We used a machine-learned model to estimate what the named method would give for every value below; these are not calculations or measurements. Some random noise has been added.

If ML-estimated r2SCAN is used for an interface holding B at 3/4 monolayer coverage between Mo(110) and CaO(110) (rock salt structure) (remark: not checked against measurements), the resulting work of separation (relaxed, with the impurity staying on whichever surface gives the lower energy) is 2.5 J/m2.
In the ML-estimated r2SCAN description of a film of In(101) on MoSi-ended Mo3Si(001) (A15 structure) with a sheet density of 9.3e14 B atoms per cm² at the interface (remark: not checked against measurements), the relaxed separation work (lower of the values for leaving the impurity on the film or on the substrate) is about 1.62 J/m2.
For the pairing energy (isolated neutral defects minus neutral pair, positive if bound) of the Cl-on-C substitution and H substituting for C on neighbouring sites in 4H-SiC, ML-estimated HSE06 yields about 3.3 eV.
The ML-estimated HSE06 result for the neutral complex binding energy of Pd at a site normally held by Ge directly beside Ni at an interstitial site in Ge (Fd-3m) is about 1.8 eV.
We report the ML-estimated r2SCAN bulk-to-interface segregation energy for a single vanadium interstitial at the interface between Yb3Ge5 and Ge(111) (remark: an idealized interface) as about -0.6 eV.
For reference, the ML-estimated r2SCAN+rVV10 relaxed work of separation (cost per unit area of detaching the film, with the impurity on the more favourable face) for baddeleyite-type ZrO2(111) coated with Ni(111), with S at a dose of 1.0e15 cm^-2 at the boundary (remark: this method failed a lab check: a work of adhesion's change between two substrates) is about 0.3 J/m2.
As for a film of Al3Sc(111) on TiSi(001) (FeB structure) with a sheet density of 9.2e14 Cl atoms per cm² at the interface (remark: this method has passed no lab check, and failed one on pairs that react), the relaxed work of separation (cost per unit area of detaching the film, with the impurity on the more favourable face) with ML-estimated r2SCAN+rVV10 comes out at 0.9 J/m2.
When a single Sc interstitial in the first coordination shell of Ba substituting for Ge in SiGe, ordered as zinc blende (the real alloy is random) is treated with ML-estimated HSE06, the neutral complex binding energy is about 3.0 eV.
Method: ML-estimated HSE06; property: binding energy (cost of moving the two defects far apart, all species neutral); structure: InGaZnO4 (P2/m) with a single Ti atom replacing In sitting right next to Pt substituting for In; value: 0.1 eV.
Within ML-estimated HSE06, the interstitial trapping energy (energy before capture minus energy after, neutral charge states throughout) for the complex formed when interstitial Zr joins the dopant-decorated vacancy B3V in Ge comes to about 4.68 eV.
The predicted segregation energy (final minus initial energy as the dopant leaves the semiconductor interior for the best interface site) for the PdAs2/Si(001) heterointerface hosting the B_Si substitutional defect (remark: an idealized interface), using ML-estimated r2SCAN, is -0.7 eV.
Evaluating the neutral binding energy (referenced to the two isolated neutral defects, positive if pairing is favoured) for WSe2 (P63/mmc) with P substituting for W sitting right next to one Zn atom in an interstitial position with ML-estimated HSE06 gives about 2.3 eV.
In the case of the amorphous SiO2/SiGe3(001) interface with an extra S atom between lattice sites (remark: an idealized interface; a learned potential made the glass), the segregation energy (energy change on moving the dopant from inside the semiconductor to its most stable interface site) from ML-estimated r2SCAN is -2.9 eV.
